V3Fe on amorphous Al2O3
functional: ML-r2SCAN
remark: a learned potential made the glass
unrelaxed W_sep: 2.86 J/m²

As7Sb22Te10Se61 glass (at.%)
functional: ML-r²SCAN+rVV10
remark: a learned potential made the glass
elastic modulus (E): 18.3 GPa

ZrSn(BO3)2 (R-3)
functional: ML-r2SCAN
hole effective mass: 1.82 m0

P63mc Ru7B3(0001) on I23 Bi12GeO20(110)
functional: ML-r²SCAN+rVV10
remark: this method failed a lab check
work per unit area to separate the interface into two free surfaces: 2.02 J/m²

Sn2TeS (R-3m)
functional: ML-HSE06
optical dielectric constant: 24.0

Fe5Mn4 (110) (No. 139)
functional: an ML model of the study of adsorption in HSE06 (starting from r²SCAN's structures)
E_ads of OH (HSE06): -1.08 eV

S3TaTl (No. 62), W substitutional on Ta (W_Ta)
functional: ML-r²SCAN with HSE06 band edges
remark: further charges may be stable
(0/1+) charge transition level above the VBM: 0.70 eV

GaMg2O6Sb (No. 146)
functional: ML-HSE06
optical dielectric constant: 3.52

cadmium gate electrode on amorphous hafnium silicate
functional: ML-r2SCAN
remark: a learned potential made the glass; this method failed a lab check
EWF: 4.02 eV

HfO12V4 (No. 8)
functional: ML-HSE06
predicted energy gap: 3.63 eV

Ti8Al7Se21S2 (I4/mmm)
functional: ML-HSE06
predicted energy gap: 0.95 eV

amorphous Er0.7Zr0.3O1.41N0.16/gallium nitride
functional: ML-r²SCAN with hybrid band edges
remark: a learned potential made the glass; this method failed a lab check; 4f levels left out
conduction band offset (Er0.7Zr0.3O1.41N0.16 relative to GaN): 1.38 eV

BiLa3S6 (No. 11)
functional: ML-HSE06
predicted energy gap: 2.51 eV

β-Al1.25In0.25Ga0.5O3–β-Ga1.75In0.25O3 heterointerface, pseudomorphic on β-AlIn0.5Ga0.5O3(010)
functional: an ML model of a dielectric-dependent hybrid + spin-orbit coupling
remark: this method failed a lab check
VBM of β-Al1.25In0.25Ga0.5O3 relative to β-In0.25Ga1.75O3: -0.11 eV

Si0.66Y0.34O1.62N0.14 glass
functional: ML-r2SCAN
remark: a learned potential made the glass
static relative permittivity εr: 8.8

Zn(0001) on HfO2(101) (tetragonal zirconia structure)
functional: ML-r²SCAN+rVV10
remark: this method failed a lab check
reversible work per unit area to separate the interface into two free surfaces: 0.57 J/m²

amorphous Ga60Zn22In18 oxide
functional: ML-r²SCAN+rVV10
remark: a learned potential made the glass
formation energy per atom: -1.88 eV per atom

molybdenum (100)/GeAsSe (001) interface
functional: ML-r²SCAN+rVV10
remark: this method failed a lab check
work per unit area to separate the interface into two free surfaces: 2.78 J/m²

F6MnSr2 (No. 136)
functional: ML-r²SCAN+U and HSE06
static dielectric constant: 6.8

C16H12CaBr2P4O2 (C2/c)
functional: ML-HSE06
predicted energy gap: 3.88 eV

Al0.1875Ga0.8125Sb/In0.5625Al0.4375As0.75Sb0.25 on InP(001)
functional: ML-HSE06 + spin-orbit coupling
remark: this method failed a lab check
CBM of In0.5625Al0.4375As0.75Sb0.25 relative to Al0.1875Ga0.8125Sb: -0.45 eV

Cu2MoSe4 (No. 111)
functional: ML-r²SCAN+rVV10
predicted energy gap: 0.86 eV

Be2CaSb2 (No. 164), Sb interstitial (Sb_i), in the growth regime where the defect forms most readily
functional: ML-r²SCAN+rVV10 with HSE06 band edges
remark: further charges may be stable
E_form (EF at midgap): 3.87 eV

ordered CdTe0.75Se0.25 (No. 215), Se interstitial (Se_i), in the growth regime where the defect forms most readily
functional: ML-r²SCAN+rVV10 with HSE06 band edges
remark: further charges may be stable
E_form (EF at midgap): 1.58 eV